Surrogate-model predictions for possibly hypothetical materials

According to an ML model of the study of a defect (r2SCAN, against HSE06's band edges, with one trapped carrier's self-interaction removed), platinum at the titanium position in Rb₂Pb₂Ti₂O₇ (P-3m1, no. 164) (remark: further charges may be stable) has an E_f(defect) at EF = (EV + EC)/2 for the most favorable chemical potentials of 2.33 eV.

According to ML-r2SCAN with HSE06 band edges, a lanthanum-on-gallium antisite defect in LaGaO₃ (lanthanum gallate) (R3c, no. 161) (in the growth regime where the defect forms most readily) (remark: further charges may be stable) has a defect formation energy with EF halfway between the VBM and CBM of 3.69 eV.

At the ML-r2SCAN with HSE06 band edges level, the phosphorus vacancy in AlP₃O₉ (aluminum metaphosphate) (C2/c, no. 15) (in the growth regime where the defect forms most readily) (remark: further charges may be stable) shows a defect formation energy with EF halfway between the VBM and CBM of 5.77 eV.

At the ML-r2SCAN+rVV10 with HSE06 band edges level, a sodium-on-zinc antisite defect in NaZnSnAs (P2₁2₁2₁, no. 19) (in the growth regime where the defect forms most readily) (remark: further charges may be stable) shows a defect formation energy with EF halfway between the VBM and CBM of 0.50 eV.

According to ML-r2SCAN with HSE06 band edges, a titanium-on-nickel antisite defect in Ti₃Ni₃₀Pd₂O₄₀ (P-1, no. 2) (in the growth regime where the defect forms most readily) (remark: further charges may be stable) has a defect formation energy with EF halfway between the VBM and CBM of 1.67 eV.

According to ML-r2SCAN with HSE06 band edges, chlorine at the oxygen position in KTcO₄ (potassium pertechnetate) (I4₁/a, no. 88) (in the growth regime where the defect forms most readily) (remark: further charges may be stable) has a defect formation energy with EF halfway between the VBM and CBM of 1.20 eV.

According to ML-r2SCAN+rVV10 with HSE06 band edges, the mercury vacancy in Cu₂HgSiTe₃Se (Cm, no. 8) (in the growth regime where the defect forms most readily) (remark: further charges may be stable) has a defect formation energy with EF halfway between the VBM and CBM of 0.65 eV.

According to an ML model of the study of a defect (r2SCAN, against HSE06's band edges), lead at the nitrogen position in Hf₃O₃N₂ (Cmcm, no. 63) (remark: further charges may be stable) has an E_f(defect) at EF = (EV + EC)/2 for the most favorable chemical potentials of 4.91 eV.

According to ML-r2SCAN+rVV10 with HSE06 band edges, holmium at the cadmium position in CdBeTe₂ (I-42d, no. 122) (in the growth regime where the defect forms most readily) (remark: further charges may be stable) has a defect formation energy with EF halfway between the VBM and CBM of 1.79 eV.

At the ML-r2SCAN+rVV10 with HSE06 band edges level, chlorine at the selenium position in HgCdTeSe (R3m, no. 160) (in the growth regime where the defect forms most readily) (remark: further charges may be stable) shows a defect formation energy with EF halfway between the VBM and CBM of 0.45 eV.

According to ML-r2SCAN+rVV10 with HSE06 band edges, nitrogen at the antimony position in Sb₂Te₃ (antimony(III) telluride) (R-3m, no. 166) (in the growth regime where the defect forms most readily) (remark: further charges may be stable) has a defect formation energy with EF halfway between the VBM and CBM of 2.45 eV.

At the ML-r2SCAN with HSE06 band edges level, an antimony self-interstitial in Ba₂Sb₂O₇ (P-1, no. 2) (in the growth regime where the defect forms most readily) (remark: further charges may be stable) shows a defect formation energy with EF halfway between the VBM and CBM of 1.42 eV.

According to ML-r2SCAN with HSE06 band edges, indium at the carbon position in Sc₄C₃ (I-43d, no. 220) (in the growth regime where the defect forms most readily) (remark: further charges may be stable) has a defect formation energy with EF halfway between the VBM and CBM of 4.74 eV.

According to ML-r2SCAN with HSE06 band edges, S on F's site in SbF3 (R-3) (in the growth that favours it most) (remark: further charges may be stable) has a defect formation energy with EF halfway between the VBM and CBM of 1.43 eV.

According to ML-r2SCAN with HSE06 band edges, the oxygen vacancy in SrMoO₄ (strontium molybdate) (P2/c, no. 13) (in the growth regime where the defect forms most readily) (remark: further charges may be stable) has a defect formation energy with EF halfway between the VBM and CBM of -0.26 eV.

According to ML-r2SCAN with HSE06 band edges, Se on Ga's site in Ag2Ga2TeSe3 (I-42m) (in the growth that favours it most) (remark: further charges may be stable) has a defect formation energy with EF halfway between the VBM and CBM of 2.06 eV.